A fitted model's guesses for known or invented materials (not calculations).

According to ML-DFT-r2SCAN, Mo₂Ta₃Pu₂NaN₁₀ (space group R3c) has a plasma frequency of 0.71 eV.